Rough figures, taken from calculations and perturbed at random

Crystal; Space group; System; Method; Remark; Result
alpha-alumina; -; La_Al–La_Al complex; approximate hybrid DFT (HSE06); -; complex binding energy for (La_Al-La_Al)^{1-} formed from La_Al^{0} + La_Al^{0} + e⁻ (isolated defects minus complex) 0.03 eV
diamond cubic Si; Fd-3m; As on Si's site next to Pt on Si's site; approximate hybrid DFT (HSE06); -; charge-state transition level (0/1−) referenced to the VBM 0.88 eV
4H-silicon carbide; P63mc, hexagonal; B_C–C_i complex; approximate hybrid DFT (HSE06); B_C–C_i(+2) has rearranged away from the named sites; complex binding energy for (B_C-C_i)^{2+} formed from B_C^{0} + C_i^{2+} (isolated defects minus complex) 4.32 eV
alpha-quartz SiO2; P3221; C on Si's site next to N on O's site; approximate hybrid DFT (HSE06); "some electrons of C_Si(-2) may be the host's own; the host may rearrange around C_Si(-2)"; complex binding energy for Fermi energy at the conduction band edge (isolated defects minus complex) 0.18 eV
baddeleyite-type hafnium oxide; -; Ca_Hf–Nb_Hf complex; approximate hybrid DFT (HSE06); "the host may rearrange around Ca_Hf–Nb_Hf(+1); the host may rearrange around Ca_Hf(0)"; complex binding energy for (Ca_Hf-Nb_Hf)^{1+} formed from Ca_Hf^{0} + Nb_Hf^{1+} (isolated defects minus complex) -0.28 eV
monoclinic zirconia; P21/c, monoclinic; La_Zr–Si_Zr complex; approximate hybrid DFT (HSE06); -; complex binding energy for Fermi energy at mid-gap (isolated defects minus complex) 0.42 eV